A fitted model's guesses for possibly hypothetical materials:

With ML-r²SCAN+rVV10, we obtain for amorphous In56Mo37Si7 oxide (remark: a learned potential made the glass) a dens. of 6.03 g/cm³.
With ML-r²SCAN+rVV10, we obtain for amorphous indium silicon niobium tungsten oxide (Nb/(In+Si+Nb+W) = 0.26, Si/(In+Si+Nb+W) = 0.25, W/(In+Si+Nb+W) = 0.18) (remark: a learned potential made the glass) a dens. of 4.87 g/cm³.
Calculations on amorphous Hf45Sn30Zn16Ga9 oxide with ML-r²SCAN+rVV10 (remark: a learned potential made the glass) yield a dens. of 7.75 g/cm³.
Calculations on Cu-W metallic glass (11 at.% W, balance Cu) with ML-r²SCAN (remark: a learned potential made the glass) yield a dens. of 10.31 g/cm³.
Calculations on amorphous zirconium tantalum niobium oxide (Ta/(Zr+Ta+Nb) = 0.25, Nb/(Zr+Ta+Nb) = 0.15) with ML-r²SCAN+rVV10 (remark: a learned potential made the glass) yield a dens. of 6.05 g/cm³.
With ML-r²SCAN+rVV10, we obtain for a-As-Sb-S-Se (18 at.% Sb, 15 at.% S and 9 at.% Se, balance As) (remark: a learned potential made the glass) a dens. of 4.77 g/cm³.
With ML-r²SCAN+rVV10, we obtain for amorphous yttrium tantalum oxide (Ta/(Y+Ta) = 0.27) (remark: a learned potential made the glass) a dens. of 6.23 g/cm³.
Calculations on amorphous magnesium lanthanum zirconium oxide (La/(Mg+La+Zr) = 0.27, Zr/(Mg+La+Zr) = 0.2) with ML-r²SCAN+rVV10 (remark: a learned potential made the glass) yield a dens. of 4.77 g/cm³.
With ML-r²SCAN+rVV10, we obtain for amorphous titanium tellurium aluminum oxide (Te/(Ti+Te+Al) = 0.38, Al/(Ti+Te+Al) = 0.13) (remark: a learned potential made the glass) a dens. of 4.49 g/cm³.
Calculations on amorphous titanium zirconium silicon hafnium oxide (Ti0.51Zr0.26Si0.12Hf0.11O2) with ML-r²SCAN+rVV10 (remark: a learned potential made the glass) yield a dens. of 4.80 g/cm³.
With ML-r²SCAN+rVV10, we obtain for amorphous tantalum zirconium aluminum silicon oxide (Zr/(Ta+Zr+Al+Si) = 0.26, Al/(Ta+Zr+Al+Si) = 0.14, Si/(Ta+Zr+Al+Si) = 0.03) (remark: a learned potential made the glass) a dens. of 6.55 g/cm³.
With ML-r²SCAN+rVV10, we obtain for amorphous tungsten zinc oxide (Zn/(W+Zn) = 0.35) (remark: a learned potential made the glass) a dens. of 5.73 g/cm³.
Calculations on a-SiAlON (26 at.% Si, 13.4 at.% Al, 37.6 at.% O and 23 at.% N) with ML-r²SCAN+rVV10 (remark: a learned potential made the glass) yield a dens. of 2.83 g/cm³.
With ML-r²SCAN+rVV10, we obtain for amorphous P47Si27In13Mg13 oxide (remark: a learned potential made the glass) a dens. of 2.96 g/cm³.
With ML-r²SCAN, we obtain for Ir-Nb metallic glass (35 at.% Nb, balance Ir) (remark: a learned potential made the glass) a dens. of 14.64 g/cm³.
Calculations on a-S-Sn-Ge-Se (28 at.% Sn, 22 at.% Ge and 22 at.% Se, balance S) with ML-r²SCAN+rVV10 (remark: a learned potential made the glass) yield a dens. of 4.68 g/cm³.
Calculations on amorphous Ti67Te33 oxide with ML-r²SCAN+rVV10 (remark: a learned potential made the glass) yield a dens. of 4.51 g/cm³.
Calculations on amorphous boron lutetium magnesium lanthanum oxide (B0.8Lu0.1Mg0.07La0.03O1.465) with ML-r²SCAN+rVV10 (remark: a learned potential made the glass) yield a dens. of 3.12 g/cm³.
With ML-r²SCAN+rVV10, we obtain for amorphous zirconium hafnium lanthanum oxide (Hf/(Zr+Hf+La) = 0.36, La/(Zr+Hf+La) = 0.06) (remark: a learned potential made the glass) a dens. of 6.98 g/cm³.
With ML-r²SCAN+rVV10, we obtain for amorphous Sn49In32Al19 oxide (remark: a learned potential made the glass) a dens. of 6.21 g/cm³.
Calculations on amorphous zirconium hafnium titanium oxide (Zr0.48Hf0.41Ti0.11O2) with ML-r²SCAN+rVV10 (remark: a learned potential made the glass) yield a dens. of 7.00 g/cm³.
With ML-r²SCAN, we obtain for Cu-Zr-Ta-Si metallic glass (25 at.% Zr, 13 at.% Ta and 11 at.% Si, balance Cu) (remark: a learned potential made the glass) a dens. of 8.76 g/cm³.
With ML-r²SCAN, we obtain for amorphous Fe38Co52Zr10 (remark: a learned potential made the glass) a dens. of 8.12 g/cm³.
With ML-r²SCAN+rVV10, we obtain for a-Se-Ga-Sb-Ge (23 at.% Ga, 22 at.% Sb and 19 at.% Ge, balance Se) (remark: a learned potential made the glass) a dens. of 5.22 g/cm³.
Calculations on a-Te-In-Si (17 at.% In and 14 at.% Si, balance Te) with ML-r²SCAN+rVV10 (remark: a learned potential made the glass) yield a dens. of 5.16 g/cm³.
With ML-r²SCAN+rVV10, we obtain for amorphous zinc titanium aluminum oxide (Ti/(Zn+Ti+Al) = 0.37, Al/(Zn+Ti+Al) = 0.2) (remark: a learned potential made the glass) a dens. of 4.40 g/cm³.
With ML-r²SCAN+rVV10, we obtain for amorphous hafnium silicon tin oxide (Hf0.52Si0.28Sn0.2O2) (remark: a learned potential made the glass) a dens. of 6.75 g/cm³.
Calculations on amorphous aluminum potassium titanium oxide (K/(Al+K+Ti) = 0.19, Ti/(Al+K+Ti) = 0.09) with ML-r²SCAN+rVV10 (remark: a learned potential made the glass) yield a dens. of 2.81 g/cm³.
With ML-r²SCAN+rVV10, we obtain for a-Sb-Se-Te-S (30 at.% Se, 10 at.% Te and 9 at.% S, balance Sb) (remark: a learned potential made the glass) a dens. of 5.41 g/cm³.
Calculations on a-Ag-S-Ge-Te (27 at.% S, 25 at.% Ge and 20 at.% Te, balance Ag) with ML-r²SCAN+rVV10 (remark: a learned potential made the glass) yield a dens. of 5.66 g/cm³.
With ML-r²SCAN, we obtain for Ca-Ti-B metallic glass (20 at.% Ti and 6 at.% B, balance Ca) (remark: a learned potential made the glass) a dens. of 2.05 g/cm³.
Calculations on a-LaTaON (38.8 at.% La, 4.3 at.% Ta, 32.4 at.% O and 24.4 at.% N) with ML-r²SCAN+rVV10 (remark: a learned potential made the glass) yield a dens. of 6.41 g/cm³.